Machine-learning estimates, not calculations

Crystal  Space group  System  Theory  Migration barrier [eV]
SiC  F-43m  vacancy-mediated Fe diffusion, 3C, on Si's site, paired with a vacancy of Si, charge -1  ML-HSE06  4.21